Machine-learning estimates, not calculations

surrogate r2SCAN+rVV10 gives Ta<sub>2</sub>B(001) covered by tetragonal YSi<sub>2</sub>(001) an ideal work of separation of 4.7 J/m^2.
surrogate r2SCAN+rVV10 predicts that Sn(100) on GeO2(110) (rutile structure) (remark: this method failed a lab check: a work of adhesion's change between two substrates) has an ideal work of separation of 0.7 J/m^2.
surrogate r2SCAN+rVV10 predicts that MgAl<sub>2</sub>O<sub>4</sub>(110) covered by NbIr<sub>3</sub>(110) (remark: this method failed a lab check: work of separation) has an ideal work of separation of 2.1 J/m^2.
surrogate r2SCAN+rVV10 predicts that HfSi(210) covered by fcc Co(100) has an ideal work of separation of 4.1 J/m^2.
surrogate r2SCAN+rVV10 gives Pm-3m Sc3InN(100) on Fm-3m YP(100) an ideal work of separation of 1.5 J/m^2.
surrogate r2SCAN+rVV10 gives MgAl<sub>2</sub>O<sub>4</sub>(100) covered by BaZrO<sub>3</sub>(100) an ideal work of separation of 2.1 J/m^2.
surrogate r2SCAN+rVV10 predicts that CuInS<sub>2</sub>(101) covered by CuAu<sub>3</sub>(110) (remark: this method failed a lab check: work of separation) has an ideal work of separation of 1.5 J/m^2.
surrogate r2SCAN+rVV10 predicts that SrMg<sub>2</sub>As<sub>2</sub>(10-11) covered by V<sub>3</sub>B<sub>4</sub>(001) (remark: this method failed a lab check: work of separation) has an ideal work of separation of 1.5 J/m^2.
surrogate r2SCAN+rVV10 predicts that K(110) covered by Pr(0001) has an ideal work of separation of 0.6 J/m^2.
surrogate r2SCAN+rVV10 gives Pr<sub>2</sub>O<sub>2</sub>S(0001) covered by PtTe(0001) (remark: this method failed a lab check: work of separation) an ideal work of separation of 0.7 J/m^2.
surrogate r2SCAN+rVV10 predicts that Fm-3m TbTe(100) on Fm-3m TiN(100) has an ideal work of separation of 0.9 J/m^2.
surrogate r2SCAN+rVV10 predicts that Ti(0001)/ZrO<sub>2</sub>(210) (polar orthorhombic hafnia type) (remark: this method failed a lab check: a work of adhesion's change between two substrates) has an ideal work of separation of 2.5 J/m^2.
surrogate r2SCAN+rVV10 predicts that P4/mmm Ba2Nb5O9(001) on Fm-3m ScAs(100) has an ideal work of separation of 1.1 J/m^2.
surrogate r2SCAN+rVV10 predicts that cubic ZnS(110) covered by ZnTe(110) has an ideal work of separation of 0.2 J/m^2.
surrogate r2SCAN+rVV10 predicts that CdTe(100) covered by YIr<sub>2</sub>(111) (remark: this method failed a lab check: work of separation) has an ideal work of separation of 2.1 J/m^2.
surrogate r2SCAN+rVV10 gives P6/mmm AlB2(0001) on I41/amd Sn(100) an ideal work of separation of 1.2 J/m^2.
surrogate r2SCAN+rVV10 predicts that BeAl<sub>2</sub>O<sub>4</sub>(100) covered by CaMg<sub>2</sub>As<sub>2</sub>(0001) has an ideal work of separation of 1.8 J/m^2.
surrogate r2SCAN+rVV10 predicts that PrAlO<sub>3</sub>(11-20) covered by Cu(110) (remark: this method failed a lab check: work of separation) has an ideal work of separation of 1.3 J/m^2.
surrogate r2SCAN+rVV10 gives Li(110)/Ga<sub>2</sub>O<sub>3</sub>(010) (β-gallia type) (remark: this method failed a lab check: a work of adhesion's change between two substrates) an ideal work of separation of 3.1 J/m^2.
surrogate r2SCAN+rVV10 predicts that SiS<sub>2</sub>(100) covered by VIr<sub>3</sub>(111) (remark: this method failed a lab check: work of separation) has an ideal work of separation of 1.8 J/m^2.
surrogate r2SCAN+rVV10 predicts that CdTe(110) covered by Ti<sub>2</sub>GaC(10-10) (remark: this method failed a lab check: work of separation) has an ideal work of separation of 0.8 J/m^2.
surrogate r2SCAN+rVV10 predicts that Li<sub>2</sub>Te(111) covered by ScSe(100) (remark: this method failed a lab check: work of separation) has an ideal work of separation of 0.5 J/m^2.
surrogate r2SCAN+rVV10 predicts that TaB(010) covered by Zr<sub>2</sub>Se(100) has an ideal work of separation of 3.2 J/m^2.
surrogate r2SCAN+rVV10 predicts that I41/amd HfSiO4(101) on Cmc21 Sr2Nb2O7(010) has an ideal work of separation of 1.2 J/m^2.
surrogate r2SCAN+rVV10 gives Zn(0001)/Sr-terminated orthorhombic perovskite-type SrZrO<sub>3</sub>(101) (remark: this method failed a lab check: a work of adhesion's change between two substrates) an ideal work of separation of 0.9 J/m^2.
surrogate r2SCAN+rVV10 gives LiZn(100) covered by TaB(010) an ideal work of separation of 3.2 J/m^2.
surrogate r2SCAN+rVV10 predicts that Ba<sub>2</sub>OTe(001) covered by VTc(110) (remark: this method failed a lab check: work of separation) has an ideal work of separation of 1.1 J/m^2.
surrogate r2SCAN+rVV10 predicts that MnPt(110) covered by MgB<sub>2</sub>(10-10) has an ideal work of separation of 3.7 J/m^2.
surrogate r2SCAN+rVV10 predicts that Cu<sub>3</sub>VSe<sub>4</sub>(100) covered by XeF<sub>2</sub>(101) has an ideal work of separation of 0.5 J/m^2.
surrogate r2SCAN+rVV10 predicts that Pmmn Cu3Al(100) on Pna21 CdP2(100) (remark: this method failed a lab check: work of separation) has an ideal work of separation of 1.2 J/m^2.
surrogate r2SCAN+rVV10 gives HfRu(110) covered by Hf<sub>3</sub>Si<sub>2</sub>(100) an ideal work of separation of 3.7 J/m^2.
surrogate r2SCAN+rVV10 gives NiSb(10-10) covered by YPd<sub>3</sub>(111) an ideal work of separation of 2.2 J/m^2.